Machine-learning estimates (not calculations).

InF3 (Pm-3m), F vacancy | ML-r²SCAN with HSE06 band edges (remark: further charges may be stable) | E(-/0) - E_VBM: 5.32 eV
trigonal LaCo(AsO4)2 (P-3m1, no. 164) | ML-r²SCAN+U | effective mass of a hole (m*_h): 3.9 m_0
tetragonal ZnAl2GeSb4 (I-42m, no. 121) | ML-HSE06+D3 | predicted bandgap energy: 0.77 eV
Ni(111) on CaWO4(112) (scheelite structure) | ML-r²SCAN+rVV10 with HSE06 band edges | Schottky barrier to the conduction band: 1.42 eV
PdSi (011) covered by Ir (111) | ML-r²SCAN+rVV10 (remark: this method failed a lab check) | work of separation W_sep: 3.76 J/m2
orthorhombic Y3ONTe2(210) (Pnma, no. 62), from the bulk band edges | ML-DFT-HSE06 | VBM depth below vacuum: 4.84 eV
1L-BiOCl in contact with WSi2 (110) | ML-r²SCAN+rVV10 with HSE06 band edges (remark: this method failed a lab check) | Schottky barrier to the conduction band: -0.42 eV
tetragonal Mg4NiSn(111) (P4/nbm, no. 125) | ML-RPBE | E_ads(Cl) from RPBE: -1.94 eV
interface of β-(In0.25Ga0.75)2O3 with β-Ga2O3, strained to β-Al0.25In0.25Ga1.5O3 (010) | an ML model of a dielectric-dependent hybrid + spin-orbit coupling (remark: this method failed a lab check) | valence band offset of β-In0.5Ga1.5O3 with respect to β-Ga2O3: 0.02 eV
interface of β-Al1.5In0.25Ga0.25O3 with β-Al1.25In0.5Ga0.25O3, strained to β-Al0.25Ga1.75O3 (001) | an ML model of a dielectric-dependent hybrid + spin-orbit coupling (remark: this method failed a lab check) | valence band offset of β-Al1.5In0.25Ga0.25O3 with respect to β-Al1.25In0.5Ga0.25O3: -0.22 eV
orthorhombic Ba3In2Ge3(001) (Cmcm, no. 63) | ML-DFT-r2SCAN | surface energy: 0.47 J/m2
S-doped Au at 900 K | ML-DFT-r2SCAN | GB segregation free energy: -0.64 eV
interface of CdSeTe (50% Te) with CdS0.1875Se0.0625Te0.75, strained to In0.5Ga0.5Sb (110) | ML-HSE06 + spin-orbit coupling (remark: this method failed a lab check) | conduction band offset of CdS0.1875Se0.0625Te0.75 with respect to CdSe0.5Te0.5: 0.14 eV
monolayer PtS2 on Os(10-10) | ML-r²SCAN+rVV10 with HSE06 band edges (remark: this method failed a lab check) | Schottky barrier to the conduction band: 1.52 eV
SiC (F-43m), Cu on Si's site | an ML model of the study of a defect (r²SCAN, against HSE06's band edges) (remark: further charges may be stable) | mid-gap defect formation energy in the most favourable chemical-potential limit: 4.74 eV
hexagonal BeTe (P63mc, no. 186), Li_i defect, growth conditions most conducive to defect formation | ML-r²SCAN with HSE06 band edges (remark: further charges may be stable) | defect formation energy with E_F halfway between the VBM and CBM: 1.53 eV